Machine-learning estimates, not calculations

orthorhombic antiperovskite Sr3SiO(010) covered by orthorhombic Cd2GeAs4(001) by ML-predicted r2SCAN+rVV10 → ideal work of separation 1.12 J/m^2
cubic Fe(110) covered by orthorhombic BaPd(010) by ML-predicted r2SCAN+rVV10 → ideal work of separation 1.4 J/m^2
P6/mmm LaCu2(10-10) on C2/m Hf2Te(001) by ML-predicted r2SCAN+rVV10 → ideal work of separation 1.63 J/m^2
fcc Rh(111) covered by cubic TiC(100) by ML-predicted r2SCAN+rVV10 → ideal work of separation 3.57 J/m^2
hexagonal BeO(11-20) covered by tetragonal Nb4N5(100) by ML-predicted r2SCAN+rVV10 (remark: this method failed a lab check: work of separation) → ideal work of separation 1.22 J/m^2
bcc Cr(100) covered by monoclinic Nb2Se(100) by ML-predicted r2SCAN+rVV10 → ideal work of separation 2.31 J/m^2
Ruddlesden-Popper Ca3Ti2O7(110) covered by hexagonal HfB2(11-20) by ML-predicted r2SCAN+rVV10 (remark: this method failed a lab check: work of separation) → ideal work of separation 2.46 J/m^2
fcc Al(110) covered by α2-Ti3Al(0001) by ML-predicted r2SCAN+rVV10 → ideal work of separation 3.14 J/m^2
monoclinic BiSe2(100) covered by cubic LaPb3(110) by ML-predicted r2SCAN+rVV10 (remark: this method failed a lab check: work of separation) → ideal work of separation 1.31 J/m^2
rhombohedral RbNdS2(0001) covered by hexagonal LaZn5(10-10) by ML-predicted r2SCAN+rVV10 (remark: this method failed a lab check: work of separation) → ideal work of separation 0.38 J/m^2
trigonal CaZn2P2(10-11) covered by orthorhombic GeF2(011) by ML-predicted r2SCAN+rVV10 → ideal work of separation 0.49 J/m^2
tetragonal CuGaS2(101) covered by orthorhombic CsS(011) by ML-predicted r2SCAN+rVV10 → ideal work of separation 0.73 J/m^2